Estimated by a model fitted to DFT

ML-estimated HSE06 run on AlN, Mn_Al–Ca_Al complex finished: binding energy of the complex (positive means attraction) for neutral defects = 1.13 eV
ML-HSE06 run on HfZrO4 in No. 7, Ge_Hf–B_Hf complex, alloy with ordered site occupancy finished: binding energy of the complex (positive means attraction) for (B_Hf-Ge_Hf)⁺ formed from B_Hf⁺ + Ge_Hf⁰ = 0.79 eV
ML-predicted HSE06 run on alpha-Al2O3 in R-3c, Ge on Al's site next to Li on Al's site finished: binding energy of the complex (positive means attraction) for Fermi level at the conduction band minimum = -1.28 eV
ML-predicted HSE06 run on β-Si3N4, P_N–La_Si complex finished: binding energy of the complex (positive means attraction) for neutral defects = 1 eV
surrogate HSE06 run on monoclinic HfO2, Na_i–Nb_Hf complex finished: binding energy of the complex (positive means attraction) for neutral defects = 1.52 eV
ML-HSE06 run on 4H-SiC in No. 186, Ni_i–Pt_Si complex finished: binding energy of the complex (positive means attraction) for Fermi level in the middle of the gap = 1.1 eV
ML-predicted HSE06 run on monoclinic ZrO2 in P21/c, Ba on Zr's site next to Sc on Zr's site finished: binding energy of the complex (positive means attraction) for (Ba_Zr-Sc_Zr)⁰ formed from Ba_Zr⁺ + Sc_Zr⁻ = 0.92 eV
surrogate HSE06 run on indium gallium zinc oxide (InGaZnO4) in P2/m, no. 10, boron substitutional on zinc neighboring a vacancy on the indium sublattice, ordered alloy finished: binding energy of the complex (positive means attraction) for neutral defects = 2.21 eV
ML-HSE06 run on CuAu-type InGaAs2, Sr_In–Sr_Ga complex, alloy with ordered site occupancy finished: binding energy of the complex (positive means attraction) for Fermi level at the valence band maximum = 0.17 eV
ML-HSE06 run on GaN, Hf_Ga–C_N complex finished: binding energy of the complex (positive means attraction) for Fermi level in the middle of the gap = 0.5 eV
ML-predicted HSE06 run on rutile (TiO2), In_Ti–C_Ti complex finished: binding energy of the complex (positive means attraction) for neutral defects = 0.58 eV
ML-predicted HSE06 run on CdTe, Hf_Cd–Cl_Te complex finished: binding energy of the complex (positive means attraction) for (Cl_Te-Hf_Cd)³⁺ formed from Cl_Te⁺ + Hf_Cd²⁺ = -0.61 eV
ML-estimated HSE06 run on zinc-blende SiGe, Sn_Ge–As_Ge complex, alloy with ordered site occupancy finished: binding energy of the complex (positive means attraction) for (As_Ge-Sn_Ge)⁺ formed from As_Ge⁺ + Sn_Ge⁰ = 0.02 eV
ML-HSE06 run on cuprite Cu2O, Ni_i–Mn_Cu complex finished: binding energy of the complex (positive means attraction) for (Mn_Cu-Ni_i)⁰ formed from Mn_Cu⁰ + Ni_i⁰ = 0.32 eV
surrogate HSE06 run on bixbyite Y2O3, N_O–N_O complex finished: binding energy of the complex (positive means attraction) for (N_O-N_O)⁺ formed from N_O⁰ + N_O⁺ = 2.47 eV
ML-predicted HSE06 run on monoclinic Ga2O3, Sb_Ga–O_Ga complex finished: binding energy of the complex (positive means attraction) for (O_Ga-Sb_Ga)⁻ formed from O_Ga⁻ + Sb_Ga⁰ = 1.58 eV